Estimated by a model fitted to DFT

{"compound": "Pbcn W2C(010) on R-3m LiPb(10-11)", "method": "surrogate r2SCAN+rVV10", "interfacial work of separation [J/m2]": 2.6}
{"compound": "tetragonal PbTiO3 (100)/zinc-blende BN (100) interface", "method": "surrogate r2SCAN+rVV10", "interfacial work of separation [J/m2]": 2.94}
{"compound": "KMgF3 (110)/DyCl3 (010) interface", "method": "surrogate r2SCAN+rVV10", "interfacial work of separation [J/m2]": 0.22}
{"compound": "HoTl (100)/MgS (100) interface", "method": "surrogate r2SCAN+rVV10", "remark": "this method failed a lab check: work of separation", "interfacial work of separation [J/m2]": 1.46}
{"compound": "I4/mmm HfH2(112) on I4/mcm V5Si3(100)", "method": "surrogate r2SCAN+rVV10", "interfacial work of separation [J/m2]": 3.38}
{"compound": "P2O5 (100)/LiZnP (110) interface", "method": "surrogate r2SCAN+rVV10", "interfacial work of separation [J/m2]": 0.47}
{"compound": "MgAg (110)/cubic CdS (110) interface", "method": "surrogate r2SCAN+rVV10", "remark": "this method failed a lab check: work of separation", "interfacial work of separation [J/m2]": 1.15}
{"compound": "Cmcm TiSi2(021) on Fm-3m Na2O(110)", "method": "surrogate r2SCAN+rVV10", "remark": "this method failed a lab check: work of separation", "interfacial work of separation [J/m2]": 1.72}
{"compound": "NiO (100)/TeO2 (110) interface", "method": "surrogate r2SCAN+rVV10", "interfacial work of separation [J/m2]": 0.83}
{"compound": "Fm-3m ThSe(100) on Fm-3m Ni(110)", "method": "surrogate r2SCAN+rVV10", "interfacial work of separation [J/m2]": 3.03}
{"compound": "AgAlO2 (10-10)/InAs (110) interface", "method": "surrogate r2SCAN+rVV10", "interfacial work of separation [J/m2]": 0.75}
{"compound": "R-3c Zr3O(10-11) on Pm-3m NdZn(110)", "method": "surrogate r2SCAN+rVV10", "interfacial work of separation [J/m2]": 2.54}
{"compound": "TiAl (001)/SrZn2P2 (10-11) interface", "method": "surrogate r2SCAN+rVV10", "remark": "this method failed a lab check: work of separation", "interfacial work of separation [J/m2]": 2.82}
{"compound": "Cu2CdSnS4 (001)/AgLaOS (102) interface", "method": "surrogate r2SCAN+rVV10", "interfacial work of separation [J/m2]": 0.72}
{"compound": "Sn(100) on TiC(001) (rock salt structure)", "method": "surrogate r2SCAN+rVV10", "remark": "this method has passed no lab check, and failed one on pairs that react", "interfacial work of separation [J/m2]": 1.23}
{"compound": "LiGa (111)/Nb3Ge (111) interface", "method": "surrogate r2SCAN+rVV10", "interfacial work of separation [J/m2]": 2.5}
{"compound": "Cmcm Hf3AlN(010) on P63/mmc Sm(0001)", "method": "surrogate r2SCAN+rVV10", "interfacial work of separation [J/m2]": 2.88}
{"compound": "Sn (100)/Zr3Te (110) interface", "method": "surrogate r2SCAN+rVV10", "interfacial work of separation [J/m2]": 3.02}
{"compound": "Fm-3m Pt(100) on I4/mcm Ta2B(101)", "method": "surrogate r2SCAN+rVV10", "interfacial work of separation [J/m2]": 6.2}
{"compound": "Cu15Si4 (110)/CaBr2 (110) interface", "method": "surrogate r2SCAN+rVV10", "remark": "this method failed a lab check: work of separation", "interfacial work of separation [J/m2]": 0.45}
{"compound": "Fm-3m YSe(100) on I4/mmm MoSi2(001)", "method": "surrogate r2SCAN+rVV10", "interfacial work of separation [J/m2]": 1.88}
{"compound": "P63/mmc Ti2AlC(0001) on P21/c LaVO4(010)", "method": "surrogate r2SCAN+rVV10", "remark": "this method failed a lab check: work of separation", "interfacial work of separation [J/m2]": 2.64}
{"compound": "LiTa3O8 (010)/ZnO (10-10) interface", "method": "surrogate r2SCAN+rVV10", "interfacial work of separation [J/m2]": 1.73}
{"compound": "PrMg (110)/TiAl (101) interface", "method": "surrogate r2SCAN+rVV10", "interfacial work of separation [J/m2]": 2.23}
{"compound": "Ru5Si3 (010)/Sr2B2O5 (001) interface", "method": "surrogate r2SCAN+rVV10", "remark": "this method failed a lab check: work of separation", "interfacial work of separation [J/m2]": 1.38}
{"compound": "NiSi (111) (MnP type) with a Rh (111) overlayer", "method": "surrogate r2SCAN+rVV10", "remark": "this method has passed no lab check, and failed one on pairs that react", "interfacial work of separation [J/m2]": 4.7}
{"compound": "Nb4AlC3 (0001)/Ti3Al (0001) interface", "method": "surrogate r2SCAN+rVV10", "interfacial work of separation [J/m2]": 4.47}
{"compound": "Im-3m Li(110) on Pm-3m TmMg(110)", "method": "surrogate r2SCAN+rVV10", "interfacial work of separation [J/m2]": 1.44}
{"compound": "Ga(010) on BeAl2O4(101) (olivine structure)", "method": "surrogate r2SCAN+rVV10", "remark": "this method failed a lab check: a work of adhesion's change between two substrates", "interfacial work of separation [J/m2]": 0.89}
{"compound": "HfS2 (0001)/SrCaSi (001) interface", "method": "surrogate r2SCAN+rVV10", "interfacial work of separation [J/m2]": 1.11}
{"compound": "Pmmn Ag3Sn(001) on Pm-3m HfRu(110)", "method": "surrogate r2SCAN+rVV10", "interfacial work of separation [J/m2]": 2.86}
{"compound": "RuP2 (001)/trigonal GeO2 (10-10) interface", "method": "surrogate r2SCAN+rVV10", "interfacial work of separation [J/m2]": 2.84}